Neural-network predictions for materials that may not exist (not first-principles results):

When Cu<sub>4</sub>(NH<sub>3</sub>)(CN<sub>2</sub>)<sub>2</sub> [P6<sub>3</sub>mc, #186] is calculated with ML-HSE06 hybrid DFT, the predicted band gap is 2.69 eV.
When InTiB [P-3m1, #164] is calculated with ML-HSE06 hybrid DFT, the predicted band gap is 0.00 eV.
We ran ML-HSE06 hybrid DFT on Ba<sub>22</sub>Ge<sub>3</sub>CN<sub>20</sub> [Cmc2<sub>1</sub>, #36] and found that its predicted band gap is 1.29 eV.
When Si2Sn4Nb2O13 [P21] is calculated with ML-HSE06 hybrid DFT, the predicted band gap is 2.52 eV.
When NaScGeS4 [C2/m] is calculated with ML-HSE06 hybrid DFT, the predicted band gap is 2.75 eV.
We ran ML-HSE06 hybrid DFT on TiNa<sub>2</sub>I<sub>6</sub> [Fm-3m, #225] and found that its predicted band gap is 1.54 eV.
When Si<sub>2</sub>GePH<sub>9</sub> [C2/c, #15] is calculated with ML-HSE06 hybrid DFT, the predicted band gap is 4.93 eV.
We ran ML-HSE06 hybrid DFT on Pb2Cl3F [C2/m] and found that its predicted band gap is 4.42 eV.
We ran ML-HSE06 hybrid DFT on dipotassium sulfide [Pnma, #62] and found that its predicted band gap is 3.46 eV.
We ran ML-HSE06 hybrid DFT on ThCoS<sub>4</sub> [P2<sub>1</sub>/c, #14] and found that its predicted band gap is 1.27 eV.
When CrAu<sub>2</sub>Se<sub>4</sub> [P-42m, #111] is calculated with ML-DD-r2SCANH with spin-orbit coupling, the predicted band gap is 0.68 eV.
We ran ML-DD-RSH-CAM with spin-orbit coupling on CuBiO<sub>3</sub> [R3c, #161] and found that its predicted band gap is 1.24 eV.
When Nb<sub>4</sub>BeTa<sub>2</sub>O<sub>8</sub> [R-3m, #166] is calculated with ML-DD-r2SCANH with spin-orbit coupling, the predicted band gap is 1.22 eV.
When Zn<sub>2</sub>Ge<sub>2</sub>Ir<sub>4</sub>PdPt [P4mm, #99] is calculated with ML-HSE06 hybrid DFT, the predicted band gap is 0.00 eV.
We ran ML-DD-r2SCANH with spin-orbit coupling on K2TiCBr5F5 [C2/m] and found that its predicted band gap is 4.67 eV.
When Cu<sub>6</sub>LuO<sub>8</sub> [Fm-3m, #225] is calculated with ML-HSE06 hybrid DFT, the predicted band gap is 0.04 eV.